ML-r²SCAN gives Ti4In5Al (P4/m) an estimated bandgap energy of 0.00 eV.

ML-r2SCAN+rVV10 with HSE06 band edges gives KTaO3(110) covered by Pb(001) an n-type Schottky barrier height of -0.48 eV.

ML-HSE06 predicts that the (11-2) surface of AlPaBr6Cl2 (C2, no. 5) (from the bulk band edges) has an ionisation energy of 8.23 eV.

an ML model of a dielectric-dependent hybrid with spin–orbit coupling gives β-Al1.25Ga0.75O3/β-Al0.5Ga1.5O3 on β-Al0.25Ga1.75O3(010) (remark: this method failed a lab check) a valence band offset ΔEv (positive if lower in the second layer) of -0.14 eV.

ML-r²SCAN predicts that Mo2S3/CdTe(110) has a specific interface energy γi of 0.47 J m-2.

ML-r²SCAN predicts that Be3(AsO4)2·2H2O (C2/c) has a mh of 7.1 m_e.

ML-r²SCAN gives MgAl2GeAs4 (Pmn2_1, no. 31) a clamped-ion permittivity ε∞ computed with the r2SCAN functional of 9.1.

ML-HSE06 gives selenium replacing arsenic (SeAs) in SrCuAs (P6_3/mmc, no. 194) (remark: further charges may be stable) a donor level (+/0) above Ev of 0.53 eV.

ML-r²SCAN predicts that melt-quenched amorphous Si-Ta-Al-O (cation ratio Si:Ta:Al = 86:8:6) (remark: a learned potential made the glass) has an estimated bandgap with tail states of 4.33 eV.

ML-HSE06 gives antisite nitrogen on the scandium sublattice (NSc) in MgScHfN3 (C2/m, no. 12) (remark: further charges may be stable) a donor level (+/0) above Ev of 0.79 eV.

ML-r2SCAN with HSE06 band edges gives C on S's site in In4C2SeS (I-4) (remark: further charges may be stable) an acceptor level (0/−) above Ev of 0.46 eV.

ML-r²SCAN predicts that KCa(BH4)3 (Pna2_1, no. 33) has a bulk modulus B of 14.7 GPa.

ML-r2SCAN+rVV10 gives amorphous Nb50Ga35Sr15 oxide (remark: a learned potential made the glass) a ΔE_form of -2.65 eV/atom.

ML-r2SCAN with hybrid band edges predicts that the a-Hf0.6Sc0.4O1.8/GaN interface (remark: a learned potential made the glass; this method failed a lab check) has a conduction band offset (insulator relative to the semiconductor) of 1.82 eV.

ML-r²SCAN predicts that ditantalum pentoxide (C2/c, no. 15) has a static relative permittivity of 32.2.

ML-r2SCAN+U and HSE06 gives Ni2CoO3 (P63/mmc) a static relative permittivity of 11.8.

ML-HSE06 with spin–orbit coupling predicts that the GaSb/In0.875Ga0.125As0.8125Sb0.1875 heterojunction, pseudomorphic on InSb(110) (remark: this method failed a lab check) has a conduction band offset ΔEc (positive if lower in the first layer) of -0.67 eV.

ML-r2SCAN+rVV10 with HSE06 band edges predicts that Ba2OTe(001) on an Y2O3(110) substrate has a valence band offset ΔEv (positive if lower in the substrate) of 2.02 eV.

ML-r2SCAN+rVV10 predicts that Al2Te5 (R-3m, no. 166) has a shear modulus of 13.4 GPa.

ML-r2SCAN+rVV10 predicts that Ba8P3NCl4 (R-3m, no. 166) has an effective mass of electrons of 0.55 m_e.

ML-HSE06 predicts that Np(BH4)4 (P4_2/nmc, no. 137) has an estimated bandgap energy of 3.60 eV.

ML-HSE06 on a learned potential's paths predicts that Sr migration by the vacancy mechanism in Sr4La2O (I4/mmm) (charge: 2, path: the easiest) has an activation barrier for hopping of 0.40 eV.

ML-RPBE predicts that the (31-1) surface of Sc2Zr2N3 (C2/m, no. 12) has a RPBE ΔE_ads(*H) of -0.77 eV.

ML-r2SCAN with HSE06 band edges gives Ba on K's site in KHfS2F (P21/m) (in the growth that favours it most) (remark: further charges may be stable) an E_form (EF at midgap) of -0.86 eV.